Values estimated by a neural network for possibly hypothetical materials.

ML-r2SCAN gives US2O7 in No. 14 (at 300 K) a 50% thermal conductivity accumulation frequency of 34.3 cm⁻¹. ML-r2SCAN with HSE06 band edges gives interstitial hydrogen in WO<sub>3</sub> in P2<sub>1</sub>/c (growth conditions giving the lowest defect formation energy) (remark: further charges may be stable) an E<sub>form</sub> at the VBM (q = 0) of 0.50 eV. ML-r2SCAN predicts that TaHfV<sub>3</sub>C<sub>5</sub> in Pmn2<sub>1</sub> has a mass density of 9.4 g/cc. ML-r2SCAN predicts that Ti<sub>2</sub>CrZn<sub>2</sub> in P4/mbm has an average acoustic velocity of 3.61 km s⁻¹. ML-r2SCAN predicts that Mn<sub>3</sub>CrTe<sub>5</sub>Rh<sub>6</sub>Se<sub>12</sub> in R-3m has a modulus of hydrostatic compression of 62 GPa. ML-r2SCAN+rVV10 gives a-Te<sub>85</sub>Ge<sub>9</sub>P<sub>6</sub> (remark: a learned potential made the glass) an average atomic coordination of 2.4. ML-r2SCAN predicts that ZnSc<sub>4</sub>Ir<sub>3</sub> in P6<sub>3</sub>/mmc has an imaginary part of the dielectric constant due to interband transitions at 1.25 eV of 36.9. ML-r2SCAN predicts that Cu<sub>2</sub>SbO<sub>3</sub>(PO<sub>4</sub>) in Cm has an E(next same-spin CB) − E(lowest CB) of 0.04 eV. ML-r2SCAN predicts that Mn4Cu5Fe in C2/m has a density of states at the Fermi energy of 0.438 per eV per atom. ML-r2SCAN predicts that PuTh<sub>3</sub>Pt<sub>8</sub>Se<sub>16</sub> in Pca2<sub>1</sub> has a net magnetic moment μ of 0.086 μB/atom. ML-r2SCAN shifted to the HSE06 gap predicts that Ca<sub>2</sub>AgMoO<sub>6</sub> in P1 has a n at 589 nm of 2.64. ML-r2SCAN+U predicts that SrRhVO<sub>6</sub> in C2 has a magnon energy bandwidth of 20.8 meV.